Surrogate-model predictions

ML-predicted HSE06 run on 4H-SiC [P63mc], substitutional Sn on the C sublattice paired with Te substituting for C finished: binding energy with pair and constituents neutral = -0.09 eV
surrogate HSE06 run on zinc-blende SiGe, nearest-neighbour configuration of a single Be interstitial and B at a site normally held by Ge, an ordered alloy finished: pair binding energy (B_Ge(-1) + Be_i(0) → B_Ge–Be_i(-1)) = 0.32 eV
ML-estimated HSE06 run on monoclinic ZrO2 [P21/c], Mo_Zr-H_i pair finished: pair binding energy at total charge +1 = 0.13 eV
ML-estimated HSE06 run on β-Ga2O3, W_Ga substitution beside a Mo_Ga substitution finished: neutral binding energy = 0.16 eV
surrogate HSE06 run on rhombohedral LaAlO3, nearest-neighbour configuration of interstitial N and substitutional Cl on the O site finished: binding energy (positive if they attract) (Fermi level at mid-gap) = 0.28 eV
estimated HSE06 run on α-Al2O3 [R-3c], Li replacing an Al atom paired with Ti at an Al site finished: energy lowering upon pairing, Li_Al(-2) + Ti_Al(-1) → Li_Al–Ti_Al(-3) = -0.91 eV
surrogate HSE06 run on HfZrO4 [Pc], complex of substitutional Y on the Zr site and Na occupying one Zr site at nearest-neighbour separation, an ordered alloy finished: binding energy (positive if they attract) (Na_Zr(+1) + Y_Zr(-1) → Na_Zr–Y_Zr(0)) = 0.68 eV
estimated HSE06 run on cubic GaAs, Cu at a site normally held by Ga as a nearest neighbour of the N interstitial finished: reaction energy gain for Cu_Ga(-1) + N_i(0) → Cu_Ga–N_i(-1) = 0.91 eV
surrogate HSE06 run on hexagonal La2O3 [P-3m1], Cl on O's site next to F on O's site finished: complex binding energy with E_F at mid-gap = -0.01 eV
ML-predicted HSE06 run on bixbyite In2O3, Mo in place of one In atom next to a H interstitial finished: binding energy (Fermi level at the host's own trapped hole's level) = -0.93 eV
ML-predicted HSE06 run on wurtzite AlN, interstitial Be next to interstitial H finished: binding energy of the +1 complex = 2.23 eV
estimated HSE06 run on β-Si3N4, extra, interstitial O atom beside Sr at a Si site finished: binding energy for Sr_Si(+1) + O_i(+1) → Sr_Si–O_i(+2) = 1.83 eV
ML-predicted HSE06 run on wurtzite GaN [P63mc], one Ni atom in an interstitial position as a nearest neighbour of a single Lu atom replacing Ga finished: reaction energy gain for Lu_Ga(0) + Ni_i(0) → Lu_Ga–Ni_i(0) = 0.21 eV
ML-HSE06 run on zinc-blende BAs, nearest-neighbor pair of Si substituting for As and Ga substituting for As finished: E_B (neutral) = 0.12 eV
estimated HSE06 run on rutile TiO2, nearest-neighbor pair of a Mg_Ti substitution and Cl in place of one O atom finished: charge-conserving binding energy for Cl_O(+3) + Mg_Ti(-2) → Cl_O–Mg_Ti(+1) = 0.65 eV
ML-estimated HSE06 run on antiferrodistortive SrTiO3, Li on Ti's site next to Sn on Ti's site finished: binding energy for Li_Ti(-3) + Sn_Ti(0) → Li_Ti–Sn_Ti(-3) = -0.12 eV
estimated HSE06 run on 2H-MoS2 [P63/mmc], B at a Mo site paired with a N atom occupying a S site finished: association energy for B_Mo(-1) + N_S(0) → B_Mo–N_S(-1) = 0.17 eV
ML-estimated HSE06 run on Si2N2O [Cmc21], complex of a single F atom replacing N and a single Co interstitial at nearest-neighbour separation finished: binding energy evaluated at the conduction band's bottom = 0.39 eV
ML-HSE06 run on zinc-blende GaP [F-43m], Ti on Ga's site next to a vacancy of P finished: binding energy of the pair in charge state +2 = 0.19 eV
ML-predicted DFT-HSE06 run on silicon, Ga on a lattice site next to the vanadium interstitial finished: E_bind (energy released on pairing) for EF at the CBM = 0.5 eV
surrogate HSE06 run on α-quartz SiO2, Fe on Si's site next to interstitial K finished: charge-conserving binding energy for Fe_Si(0) + K_i(+1) → Fe_Si–K_i(+1) = 0.38 eV
estimated HSE06 run on crystalline InGaZnO4, with Ga and Zn ordered in rows, Hf_Zn substitutional defect directly beside S on the O sublattice finished: defect-pair binding energy for Hf_Zn(+2) + S_O(+4) → Hf_Zn–S_O(+6) = -2.05 eV
ML-predicted HSE06 run on monoclinic HfO2, S substituting for O next to an extra, interstitial Ni atom finished: pair binding energy (S_O(0) + Ni_i(+1) → S_O–Ni_i(+1)) = 0.52 eV
ML-predicted HSE06 run on zircon, ZrSiO4, single Mo atom replacing Zr with a vacancy left by a missing Zr atom as its nearest neighbour finished: binding energy associated with Mo_Zr(-1) + v_Zr(-4) → Mo_Zr–v_Zr(-5) = -1.07 eV
ML-estimated HSE06 run on cubic magnesium monoxide (MgO) [Fm-3m, no. 225], interstitial vanadium neighboring a Li-on-Mg substitution finished: binding energy Eb for Fermi level at the conduction band minimum (energy cost of separating the pair) = 0.36 eV
ML-estimated HSE06 run on c-BN, Si_B-Zr_B complex finished: binding energy at E_F = mid-gap = -0.67 eV
ML-predicted HSE06 run on wurtzite ZnO [P63mc], Cl_O-Mg_Zn pair finished: binding energy evaluated at the valence band's top = -0.11 eV
ML-predicted HSE06 run on zinc-blende ZnS [F-43m], C-on-Zn substitution adjacent to the Sr-on-Zn substitution finished: binding energy of the complex formed via C_Zn(-2) + Sr_Zn(0) → C_Zn–Sr_Zn(-2) = 0.69 eV
ML-predicted HSE06 run on cubic Y2O3 [Ia-3], Cl_O-Ge_Y pair finished: E_B (neutral) = 3.25 eV